a-Ge$_{12}$Sb$_{16}$Se$_{53}$Te$_{19}$ by ML-r²SCAN+D3 (remark: a learned potential made the glass) => estimated band gap E$_g$ excluding band-tail states 1.36 eV
Al3 Au3 Ba3 Mg34 Zn30 (I$\bar{4}$m2), (001) surface plane by ML-r2SCAN => electron work function 3.30 eV
a-AlSiSrO$_x$N$_y$ (Al:Si:Sr = 51:39:10, O:N = 92:8) by an ML model of a learned potential => mass density 2.86 g/cm³
a-SiO$_2$–PbNb interface by ML-r2SCAN (remark: a learned potential made the glass; this method failed a lab check) => effective work function (EWF) 4.14 eV